{"compound": "Ba8SnPb3Se12", "space_group": "C2/c", "method": "ML-r2SCAN and r2SCAN+rVV10", "high-frequency relative permittivity": 6.8}
{"compound": "SrLaAlO4", "space_group": "Cmcm", "method": "ML-r2SCAN meta-GGA", "ε∞ (r2SCAN)": 4.0}
{"compound": "SrSiN2", "space_group": "Cmce", "method": "ML-HSE06 hybrid DFT", "high-frequency relative permittivity": 4.4}
{"compound": "RbLaS2", "space_group": "R-3m", "method": "ML-HSE06 hybrid DFT", "high-frequency relative permittivity": 4.2}
{"compound": "triclinic Ca₇Tb₂Se₈S₂", "space_group": "#2", "method": "ML-r2SCAN and r2SCAN+rVV10", "high-frequency relative permittivity": 5.4}
{"compound": "monoclinic GeSbSe₄", "space_group": "#15", "method": "ML-HSE06 hybrid DFT", "high-frequency relative permittivity": 8}
{"compound": "Zn7Ni8CoO16", "space_group": "P1", "method": "ML-r2SCAN+U and HSE06", "high-frequency relative permittivity": 4.5}
{"compound": "YbY3O6", "space_group": "C2/m", "method": "ML-r2SCAN+U and HSE06", "high-frequency relative permittivity": 3.5}
{"compound": "trigonal Hf₂N₂Se", "space_group": "#164", "method": "ML-r2SCAN meta-GGA", "high-frequency relative permittivity": 9}
{"compound": "monoclinic Na₂SeO₄", "space_group": "#12", "method": "ML-HSE06 hybrid DFT", "high-frequency relative permittivity": 2.3}
{"compound": "orthorhombic Rb₂Te₃", "space_group": "#36", "method": "ML-HSEsol", "high-frequency relative permittivity": 7.3}
{"compound": "orthorhombic Ca₂SiO₄", "space_group": "#65", "method": "ML-r2SCAN meta-GGA", "ε∞ (r2SCAN)": 3.2}
{"compound": "tetragonal ThSiO₄", "space_group": "#88", "method": "ML-HSE06 hybrid DFT", "high-frequency relative permittivity": 3.7}
{"compound": "triclinic Bi₃HfGe₅BO₁₈", "space_group": "#1", "method": "ML-r2SCANh", "high-frequency relative permittivity": 3.7}
{"compound": "trigonal TbTlF₄", "space_group": "#156", "method": "ML-r2SCAN meta-GGA", "ε∞ (r2SCAN)": 2.9}
{"compound": "hexagonal K₂HfAl₂F₁₄", "space_group": "#194", "method": "ML-HSE06 hybrid DFT", "high-frequency relative permittivity": 1.9}
{"compound": "SrCaTiSnN4", "space_group": "Cmcm", "method": "ML-r2SCAN meta-GGA", "high-frequency relative permittivity": 6.3}
{"compound": "monoclinic Ca₂V₂Si₂O₉", "space_group": "#14", "method": "ML-r2SCAN+U and HSE06", "high-frequency relative permittivity": 3.5}
{"compound": "monoclinic BaSr(TeO₃)₂", "space_group": "#14", "method": "ML-r2SCAN meta-GGA", "ε∞ (r2SCAN)": 3.4}
{"compound": "triclinic LiTiMn₃S₂O₁₄", "space_group": "#1", "method": "ML-HSE06 hybrid DFT", "high-frequency relative permittivity": 3.6}
{"compound": "K2VF5", "space_group": "Immm", "method": "ML-HSE06 hybrid DFT", "high-frequency relative permittivity": 2.1}
{"compound": "tetragonal BaTeO₄", "space_group": "#141", "method": "ML-HSE06 hybrid DFT", "high-frequency relative permittivity": 2.7}
{"compound": "triclinic Cs₄GeO₄", "space_group": "#2", "method": "ML-r2SCANh", "high-frequency relative permittivity": 2.9}
{"compound": "triclinic Ba₃Ca₄Ag₂WS₁₀", "space_group": "#1", "method": "ML-r2SCAN meta-GGA", "high-frequency relative permittivity": 5.9}